A fitted model's guesses (not calculations).

When an amorphous SiO2/HfO2 stack with an oxide layer whose cations are 75% yttrium and 25% gadolinium is calculated with ML-r²SCAN (remark: a learned potential made the glass; this method failed a lab check; the HfO2 is largely crystalline), the ΔV_th is -0.410 V. When the a-SiO2/promethium oxide/a-HfO2 heterostructure is calculated with ML-r²SCAN (remark: a learned potential made the glass; this method failed a lab check; the HfO2 is largely crystalline), the ΔV_th is -0.546 V. We ran ML-r²SCAN on an amorphous SiO2/HfO2 stack with an oxide layer whose cations are 50% beryllium and 50% indium (remark: a learned potential made the glass; this method failed a lab check; the HfO2 is largely crystalline) and found that its ΔV_th is -0.038 V. We ran ML-r²SCAN on an amorphous SiO2/HfO2 stack with an oxide layer whose cations are 50% tantalum and 50% vanadium (remark: a learned potential made the glass; this method failed a lab check; the HfO2 is largely crystalline) and found that its ΔV_th is -0.288 V. When amorphous SiO2/HfO2 with an oxide layer of 75% Yb and 25% Dy is calculated with ML-r²SCAN (remark: a learned potential made the glass; this method failed a lab check; the HfO2 is largely crystalline), the ΔV_th is -0.300 V. We ran ML-r²SCAN on an amorphous SiO2/HfO2 stack with an oxide layer whose cations are 75% lanthanum and 25% niobium (remark: a learned potential made the glass; this method failed a lab check; the HfO2 is largely crystalline) and found that its ΔV_th is -0.504 V. When an amorphous SiO2/HfO2 stack with an oxide layer whose cations are 50% germanium and 50% calcium is calculated with ML-r²SCAN (remark: a learned potential made the glass; this method failed a lab check; the HfO2 is largely crystalline), the ΔV_th is -0.468 V. We ran ML-r²SCAN on amorphous SiO2/HfO2 with an oxide layer of Gd, at 3.6×10¹⁴ cations/cm² (remark: a learned potential made the glass; this method failed a lab check; the HfO2 is largely crystalline) and found that its ΔV_th is -0.446 V. When amorphous SiO2/HfO2 with an oxide layer of 75% Dy and 25% Tl is calculated with ML-r²SCAN (remark: a learned potential made the glass; this method failed a lab check; the HfO2 is largely crystalline), the ΔV_th is -0.589 V. We ran ML-r²SCAN on amorphous SiO2/HfO2 with an oxide layer of 75% Ga and 25% Po (remark: a learned potential made the glass; this method failed a lab check; the HfO2 is largely crystalline) and found that its ΔV_th is -0.291 V. We ran ML-r²SCAN on amorphous SiO2/HfO2 with a mixed-oxide dipole layer (50% Ba, 50% La, 10.9×10¹⁴ cations/cm²) (remark: a learned potential made the glass; this method failed a lab check; the HfO2 is largely crystalline) and found that its ΔV_th is -1.063 V. We ran ML-r²SCAN on an amorphous SiO2/HfO2 stack with an oxide layer whose cations are 75% yttrium and 25% indium (remark: a learned potential made the glass; this method failed a lab check; the HfO2 is largely crystalline) and found that its ΔV_th is -0.330 V. We ran ML-r²SCAN on amorphous SiO2/HfO2 with a mixed-oxide dipole layer (50% Ca, 50% Sc, 3.6×10¹⁴ cations/cm²) (remark: a learned potential made the glass; this method failed a lab check; the HfO2 is largely crystalline) and found that its ΔV_th is -0.524 V. We ran ML-r²SCAN on amorphous SiO2/HfO2 with an oxide layer of 75% Yb and 25% Hg (remark: a learned potential made the glass; this method failed a lab check; the HfO2 is largely crystalline) and found that its ΔV_th is -0.550 V. We ran ML-r²SCAN on an amorphous SiO2/HfO2 stack with an oxide layer whose cations are 50% gallium and 50% neodymium (remark: a learned potential made the glass; this method failed a lab check; the HfO2 is largely crystalline) and found that its ΔV_th is -0.307 V. When amorphous SiO2/HfO2 with an oxide layer of 50% Ba and 50% V, at 3.6×10¹⁴ cations/cm² is calculated with ML-r²SCAN (remark: a learned potential made the glass; this method failed a lab check; the HfO2 is largely crystalline), the ΔV_th is -0.775 V. We ran ML-r²SCAN on an amorphous SiO2/HfO2 stack with an oxide layer whose cations are 50% beryllium and 50% vanadium (remark: a learned potential made the glass; this method failed a lab check; the HfO2 is largely crystalline) and found that its ΔV_th is -0.007 V. When an amorphous SiO2/HfO2 stack with an oxide layer whose cations are 75% magnesium and 25% scandium is calculated with ML-r²SCAN (remark: a learned potential made the glass; this method failed a lab check; the HfO2 is largely crystalline), the ΔV_th is -0.312 V. We ran ML-r²SCAN on amorphous SiO2/HfO2 with an oxide layer of 75% Ga and 25% Sr (remark: a learned potential made the glass; this method failed a lab check; the HfO2 is largely crystalline) and found that its ΔV_th is -0.316 V. We ran ML-r²SCAN on amorphous SiO2/HfO2 with a mixed-oxide dipole layer (50% Eu, 50% V, 10.9×10¹⁴ cations/cm²) (remark: a learned potential made the glass; this method failed a lab check; the HfO2 is largely crystalline) and found that its ΔV_th is -0.274 V. We ran ML-r²SCAN on amorphous SiO2/HfO2 with a mixed-oxide dipole layer (50% Ba, 50% Zr, 3.6×10¹⁴ cations/cm²) (remark: a learned potential made the glass; this method failed a lab check; the HfO2 is largely crystalline) and found that its ΔV_th is -0.860 V. When amorphous SiO2/HfO2 with an oxide layer of 50% Nb and 50% Sm is calculated with ML-r²SCAN (remark: a learned potential made the glass; this method failed a lab check; the HfO2 is largely crystalline), the ΔV_th is -0.253 V. When amorphous SiO2/HfO2 with an oxide layer of 50% Tm and 50% Ra is calculated with ML-r²SCAN (remark: a learned potential made the glass; this method failed a lab check; the HfO2 is largely crystalline), the ΔV_th is -0.696 V. When amorphous SiO2/HfO2 with an oxide layer of 75% Pa and 25% Al is calculated with ML-r²SCAN (remark: a learned potential made the glass; this method failed a lab check; the HfO2 is largely crystalline), the ΔV_th is -0.107 V.